Task: estimate the ML-r2SCAN+rVV10 result for monolayer α-In2Se3 (octahedral In down) on Co(10-10).
Answer: ideal work of separation (unrelaxed) 3.11 J m-2

Q: What does ML-r2SCAN+rVV10 give for monolayer PdS2 on PtTe?
A: The ideal work of separation (unrelaxed) is 0.32 J m-2.

Task: estimate the ML-r2SCAN+rVV10 result for monolayer SnSe on Sn(101).
Answer: ideal work of separation (unrelaxed) 0.54 J m-2

Q: What does ML-r2SCAN+rVV10 give for single-layer BiOI on an Ag (100) electrode?
A: The ideal work of separation (unrelaxed) is 0.50 J m-2.

Q: What does ML-r2SCAN+rVV10 give for monolayer BiOBr on Ti3C2Cl2?
A: The ideal work of separation (unrelaxed) is 0.22 J m-2.

Task: estimate the ML-r2SCAN+rVV10 result for single-layer GaTe on an As (01-12) electrode.
Answer: ideal work of separation (unrelaxed) 0.28 J m-2

Q: What does ML-r2SCAN+rVV10 give for monolayer SnS on IrTe2?
A: The ideal work of separation (unrelaxed) is 0.39 J m-2.

Task: estimate the ML-r2SCAN+rVV10 result for single-layer phosphorene on a RuAl (110) electrode.
Answer: ideal work of separation (unrelaxed) 3.83 J m-2

Q: What does ML-r2SCAN+rVV10 give for single-layer GaS on a Pt (100) electrode?
A: The ideal work of separation (unrelaxed) is 1.28 J m-2.

Task: estimate the ML-r2SCAN+rVV10 result for single-layer MoSe2 on a VN (100) electrode.
Answer: ideal work of separation (unrelaxed) 0.61 J m-2

Q: What does ML-r2SCAN+rVV10 give for single-layer SnO on a RuAl (110) electrode?
A: The ideal work of separation (unrelaxed) is 2.01 J m-2.

Q: What does ML-r2SCAN+rVV10 give for single-layer HfSe2 on an In (001) electrode?
A: The ideal work of separation (unrelaxed) is 0.43 J m-2.

Q: What does ML-r2SCAN+rVV10 give for monolayer WSSe (Se side down) on In(001)?
A: The ideal work of separation (unrelaxed) is 0.38 J m-2.

Task: estimate the ML-r2SCAN+rVV10 result for single-layer WSi2N4 on a Cu (100) electrode.
Answer: ideal work of separation (unrelaxed) 0.48 J m-2

Q: What does ML-r2SCAN+rVV10 give for single-layer MoSSe (Se side down) on a Ru (11-20) electrode?
A: The ideal work of separation (unrelaxed) is 1.75 J m-2.

Q: What does ML-r2SCAN+rVV10 give for monolayer α-In2Se3 (octahedral In down) on Pd(100)?
A: The ideal work of separation (unrelaxed) is 2.12 J m-2.

Task: estimate the ML-r2SCAN+rVV10 result for single-layer α-In2Se3 (octahedral In down) on an Ir (111) electrode.
Answer: ideal work of separation (unrelaxed) 1.65 J m-2

Task: estimate the ML-r2SCAN+rVV10 result for single-layer MoSi2N4 on a Pd (111) electrode.
Answer: ideal work of separation (unrelaxed) 0.61 J m-2

Q: What does ML-r2SCAN+rVV10 give for single-layer PdS2 on a Co (0001) electrode?
A: The ideal work of separation (unrelaxed) is 2.22 J m-2.

Task: estimate the ML-r2SCAN+rVV10 result for monolayer TiS3 on TiC(100).
Answer: ideal work of separation (unrelaxed) 0.50 J m-2

Task: estimate the ML-r2SCAN+rVV10 result for single-layer antimonene on a W (110) electrode.
Answer: ideal work of separation (unrelaxed) 1.86 J m-2

Q: What does ML-r2SCAN+rVV10 give for monolayer GeS on CuZn(110)?
A: The ideal work of separation (unrelaxed) is 0.93 J m-2.

Task: estimate the ML-r2SCAN+rVV10 result for monolayer WSSe (S side down) on Co(10-10).
Answer: ideal work of separation (unrelaxed) 1.12 J m-2

Task: estimate the ML-r2SCAN+rVV10 result for single-layer PdS2 on a RhTe2 electrode.
Answer: ideal work of separation (unrelaxed) 0.32 J m-2